These calculated values have been blurred a little, so none is exact

formula	symmetry	case	functional	remark	result
gallium nitride	-	B–vacancy defect pair (B$_{\mathrm{Ga}}$–V$_{\mathrm{Ga}}$)	approximate HSE06	B_Ga–v_Ga can rearrange into a lower defect	(1+/0) charge transition level above the VBM 0.36 eV
alpha-alumina	-	La–O defect pair (La$_{\mathrm{Al}}$–O$_{\mathrm{i}}$)	approximate HSE06	-	(1+/0) charge transition level above the VBM 1.55 eV
monoclinic hafnium oxide	#14	S–Cu defect pair (S$_{\mathrm{O}}$–Cu$_{\mathrm{i}}$)	approximate HSE06	S_O–Cu_i(+6) may not be converged; a level of S_O–Cu_i may be missing	(6+/4+) charge transition level above the VBM 1.02 eV
baddeleyite (zirconia)	-	N–Ti defect pair (N$_{\mathrm{O}}$–Ti$_{\mathrm{Zr}}$)	approximate HSE06	-	(1-/2-) charge transition level above the VBM 3.81 eV
beta-silicon nitride	-	Hf–vacancy defect pair (Hf$_{\mathrm{Si}}$–V$_{\mathrm{N}}$)	approximate HSE06	-	(3+/1+) charge transition level above the VBM -0.08 eV
ordered Hf$_{0.5}$Zr$_{0.5}$O$_2$	#7	Ga–Y defect pair (Ga$_{\mathrm{Hf}}$–Y$_{\mathrm{Zr}}$), ordered mixed crystal	approximate HSE06	the host may rearrange around Ga_Hf–Y_Zr(+1)	(1+/0) charge transition level above the VBM 0.93 eV
c-boron nitride	-	Si–vacancy defect pair (Si$_{\mathrm{B}}$–V$_{\mathrm{N}}$)	approximate HSE06	-	(0/1-) charge transition level above the VBM 4.04 eV
IGZO	#10	N–vacancy defect pair (N$_{\mathrm{O}}$–V$_{\mathrm{Zn}}$), ordered mixed crystal	approximate HSE06	N_O–v_Zn(-3) can rearrange into a lower defect; N_O–v_Zn can rearrange into a lower defect; at or just beyond a band edge in HSE06	(2-/3-) charge transition level above the VBM 3.26 eV
beta-Ga2O3	C2/m	Cl on O's site next to Li on Ga's site	approximate HSE06	the host may rearrange around Cl_O–Li_Ga(+2)	(2+/1+) charge transition level above the VBM 0.26 eV
wurtzite AlN	P63mc	C on N's site next to Mg on Al's site	approximate HSE06	C_N–Mg_Al(+4) can rearrange into a lower defect; C_N–Mg_Al(+4) may not be converged	(4+/0) charge transition level above the VBM 0.82 eV
alpha-quartz germanium dioxide	-	Hf–N defect pair (Hf$_{\mathrm{Ge}}$–N$_{\mathrm{O}}$)	approximate HSE06	-	(0/1-) charge transition level above the VBM 3.79 eV
bixbyite In2O3	Ia-3	C on O's site next to Mo on In's site	approximate HSE06	a level of C_O–Mo_In may be missing; at or just beyond a band edge in HSE06	(1+/0) charge transition level above the VBM 2.51 eV
C	Fd-3m	As on C's site next to Mg on C's site	approximate HSE06	-	(1+/0) charge transition level above the VBM 2.67 eV
zinc selenide	-	Al–Al defect pair (Al$_{\mathrm{Zn}}$–Al$_{\mathrm{Zn}}$)	approximate HSE06	at or just beyond a band edge in HSE06	(2+/0) charge transition level above the VBM 2.58 eV
wurtzite ZnO	P63mc	Cu on Zn's site next to N on O's site	approximate HSE06	-	(2+/0) charge transition level above the VBM 0.41 eV
rhombohedral lanthanum aluminate	-	N replacing O (N$_{\mathrm{O}}$)	approximate HSE06	-	(3+/0) charge transition level above the VBM 1.04 eV